Properties predicted by machine learning for known or invented materials (not simulated directly).

formula, symmetry, case, theory, remark, result
Ru(11-20)/1L ZrS3 junction, -, -, ML-r2SCAN+rVV10 with HSE06 band edges, this method failed a lab check, electron barrier 0.15 eV
P6_3/mmc C(0001) contact on F-43m ScN(110), -, -, ML-r2SCAN+rVV10 with HSE06 band edges, this method failed a lab check, electron barrier 2.95 eV
Cs2NaLaCl6, No. 225, -, ML-r2SCAN+rVV10, -, hole mass 2.73 m_e
ZrAsPbO6, No. 15, -, ML-DFT (r2SCAN), -, electronic permittivity by r2SCAN 5.15
Ba3PdS6, Pnma, -, ML-r2SCAN+rVV10, -, estimated band gap 0.88 eV
Rb3NbO4, I-42m, -, ML-hybrid DFT (HSE06), -, estimated band gap 4.90 eV
NaP, P212121, Ge on P's site, ML-hybrid DFT (HSE06), further charges may be stable, transition level above valence band (+1/0) 0.17 eV
interface between Sb(0001) and Mo-terminated Mo3Si(001), -, -, ML-r2SCAN+rVV10, this method failed a lab check, work of separation 1.90 J/m²
interface between Na(110) and Y2SiO5(001), -, -, ML-r2SCAN+rVV10 with HSE06 band edges, -, electron barrier 1.93 eV
LiAl2AsS2(116) slab, No. 119, -, ML-DFT (r2SCAN), -, surface energy 0.76 J/m2
bilayer CrAsS3, -, -, ML-r2SCAN+rVV10, this method failed a lab check, work of separation 0.292 J/m²
monolayer phosphorene on CoSi2(111), -, -, ML-r2SCAN+rVV10, -, unrelaxed work of separation 1.28 J/m²
a-P45Se13Te42, -, -, ML-r2SCAN with HSE06's shift, a learned potential made the glass; this method failed a lab check, estimated Tauc gap 0.72 eV
BeZnGe2As4, No. 82, Fe_Zn center, ML-r2SCAN with HSE06 band edges, further charges may be stable, transition level above valence band (+1/0) 0.10 eV
I4/mmm Ca4As2O(101) covered by P4_2/mnm SnO2(110), -, -, ML-r2SCAN+rVV10, this method failed a lab check, work of separation 1.61 J/m²
Ga0.8125In0.1875Sb–Zn0.5Cd0.5Se0.6875Te0.3125 heterointerface on a (001) In0.25Al0.75Sb substrate, -, -, ML-HSE06 + SOC, this method failed a lab check, hole barrier from the first layer into the second 0.94 eV
Cmc2_1 Ag5SbS4(010) covered by Fm-3m Pt(100), -, -, ML-r2SCAN+rVV10, this method failed a lab check, work of separation 2.36 J/m²
I4/mmm CaO2(001) covered by Fm-3m Pt(110), -, -, ML-r2SCAN+rVV10, this method failed a lab check, work of separation 1.54 J/m²
Pnma PtSi(011) contact on I4_1/a BaMoO4(001), -, -, ML-r2SCAN+rVV10 with HSE06 band edges, this method failed a lab check, electron barrier 0.81 eV
K(110) on CaMoO4(001) (scheelite structure), -, -, ML-r2SCAN+rVV10 with HSE06 band edges, -, electron barrier 0.21 eV
Ta2Nb3, I4/mmm, (105) surface, ML-DFT (r2SCAN), -, surface energy 2.38 J/m2
ScBO3, No. 2, -, ML-DFT (r2SCAN), -, static dielectric constant 11.8
I4/mmm CaO2(001) covered by P6_3/mmc Zn(10-10), -, -, ML-r2SCAN+rVV10, this method failed a lab check, work of separation 2.48 J/m²
Zn5Cd5Se8S2(191) slab, No. 66, -, ML-r2SCAN+rVV10, -, surface energy 0.49 J/m2
β-Al1.25In0.25Ga0.5O3–β-Ga1.25Al0.75O3 heterointerface on a (−201) β-AlGaO3 substrate, -, -, an ML model of a dielectric-dependent hybrid + SOC, this method failed a lab check, hole barrier from the first layer into the second 0.08 eV
SrBrCl, R-3m, -, ML-r2SCAN+rVV10, -, estimated band gap 5.28 eV
"P-4m2 InGaP2(100) [zincblende (110)]/Immm K2PtS2(011) heterointerface, coincidence cell 2", -, -, ML-r2SCAN+rVV10 with HSE06 band edges, -, valence offset (film less substrate) -0.14 eV
Sc14AlZnCrGa, No. 187, -, ML-DFT (r2SCAN), -, estimated band gap 0.00 eV
RhTe2/1L Bi2Se3 junction, -, -, ML-r2SCAN+rVV10, -, unrelaxed work of separation 0.30 J/m²
MgGaBO4, Imma, -, ML-hybrid DFT (HSE06), -, electronic permittivity 3.22
Ta5S6, No. 163, -, ML-DFT (r2SCAN), without LO-TO splitting, highest zone-center phonon frequency 405 cm-1
Mg8Pb8S15I, C2/c, -, ML-DFT (r2SCAN), -, formation energy -1.10 eV/atom